Estimated by a model fitted to DFT

Compound & Symmetry & Case & Theory & Remark & Result \\
\hline
4H-silicon carbide & - & Si vacancy defect adjacent to an interstitial Li atom & ML-hybrid DFT (HSE06) & shallow levels aren't counted & (+/0) thermodynamic transition level above the valence band edge 0.22 eV \\
anatase titanium dioxide & I41/amd & Ge-for-Ti substitution adjacent to a Ti vacancy defect & surrogate hybrid DFT (HSE06) & shallow levels aren't counted & (+/0) thermodynamic transition level above the valence band edge 0.82 eV \\
wurtzite aluminum nitride & - & Sc-for-Al substitution adjacent to an interstitial Mn atom & ML-hybrid DFT (HSE06) & shallow levels aren't counted & (+/0) thermodynamic transition level above the valence band edge 3.18 eV \\
alpha-alumina & R-3c & Li-for-Al substitution adjacent to a Ti-for-Al substitution & surrogate hybrid DFT (HSE06) & shallow levels aren't counted & (2+/+) thermodynamic transition level above the valence band edge 0.29 eV \\
zincite (zinc oxide) & - & Ca-for-Zn substitution adjacent to a Mo-for-Zn substitution & ML-predicted hybrid DFT (HSE06) & shallow levels aren't counted & (2+/+) thermodynamic transition level above the valence band edge 1.88 eV \\
h-BN & P63/mmc & Br on N's site next to a vacancy of B & surrogate hybrid DFT (HSE06) & shallow levels aren't counted & (2+/+) thermodynamic transition level above the valence band edge 0.06 eV \\
monoclinic ZrO2 & P21/c & C on O's site next to a vacancy of Zr & surrogate hybrid DFT (HSE06) & shallow levels aren't counted & (2+/0) thermodynamic transition level above the valence band edge 2.76 eV \\
HZO & Pc & Y-for-Zr substitution adjacent to an interstitial Be atom, long-range-ordered alloy & ML-predicted hybrid DFT (HSE06) & shallow levels aren't counted & (+/-) thermodynamic transition level above the valence band edge 4.52 eV \\
alpha-gallium nitride & - & C-for-N substitution adjacent to a Sr-for-Ga substitution & ML-hybrid DFT (HSE06) & shallow levels aren't counted & (4+/2+) thermodynamic transition level above the valence band edge 0.56 eV \\
hafnium oxide & Pca21 & Sc-for-Hf substitution adjacent to an interstitial Cr atom & ML-hybrid DFT (HSE06) & shallow levels aren't counted & (-/2-) thermodynamic transition level above the valence band edge 5.17 eV \\
zinc-blende AlAs & F-43m & Li on Al's site next to Zn on Al's site & surrogate hybrid DFT (HSE06) & shallow levels aren't counted & (0/-) thermodynamic transition level above the valence band edge 0.11 eV \\
beta-Ga2O3 & C2/m & As on Ga's site next to a vacancy of O & surrogate hybrid DFT (HSE06) & shallow levels aren't counted & (4+/2+) thermodynamic transition level above the valence band edge 1.67 eV \\
diamond-cubic germanium & - & interstitial Cl atom adjacent to an interstitial Co atom & ML-predicted hybrid DFT (HSE06) & shallow levels aren't counted & (2+/+) thermodynamic transition level above the valence band edge 0.35 eV \\
cubic yttrium oxide & - & Te-for-O substitution adjacent to an interstitial Li atom & ML-predicted hybrid DFT (HSE06) & shallow levels aren't counted & (3+/+) thermodynamic transition level above the valence band edge 1.43 eV \\
zinc-blende indium phosphide & - & Mg-for-In substitution adjacent to a Ni-for-In substitution & ML-predicted hybrid DFT (HSE06) & shallow levels aren't counted & (0/-) thermodynamic transition level above the valence band edge 0.3 eV \\
2H-tungsten diselenide & - & Al-for-W substitution adjacent to a Hf-for-W substitution & surrogate hybrid DFT (HSE06) & shallow levels aren't counted & (2-/3-) thermodynamic transition level above the valence band edge 1.06 eV \\
fluorite calcium fluoride & - & O-for-F substitution adjacent to a Sb-for-Ca substitution & ML-hybrid DFT (HSE06) & shallow levels aren't counted & (+/0) thermodynamic transition level above the valence band edge 3.11 eV \\
hafnium silicate & I41/amd & Lu-for-Hf substitution adjacent to a Sn-for-Si substitution & ML-hybrid DFT (HSE06) & shallow levels aren't counted & (+/0) thermodynamic transition level above the valence band edge 0.14 eV \\
hexagonal La2O3 & P-3m1 & Si on La's site next to interstitial Fe & ML-estimated hybrid DFT (HSE06) & shallow levels aren't counted & (3+/2+) thermodynamic transition level above the valence band edge 2.5 eV \\
diamond cubic silicon & Fd-3m & substitutional C atom adjacent to a Si interstitial & ML-estimated hybrid DFT (HSE06) & shallow levels aren't counted & (0/-) thermodynamic transition level above the valence band edge 1.02 eV \\
α-quartz silica & P3221 & C-for-O substitution adjacent to an interstitial N atom & ML-hybrid DFT (HSE06) & shallow levels aren't counted & (+/0) thermodynamic transition level above the valence band edge 3.53 eV \\
diamond (carbon) & - & substitutional P atom adjacent to an interstitial N atom & surrogate hybrid DFT (HSE06) & shallow levels aren't counted & (+/0) thermodynamic transition level above the valence band edge 1.53 eV \\
cubic Sc2O3 & Ia-3 & vacancy of O next to interstitial Ni & ML-hybrid DFT (HSE06) & shallow levels aren't counted & (3+/2+) thermodynamic transition level above the valence band edge 2.58 eV \\
2H-MoS2 & P63/mmc & O on S's site next to interstitial Be & ML-hybrid DFT (HSE06) & shallow levels aren't counted & (+/0) thermodynamic transition level above the valence band edge 1.21 eV \\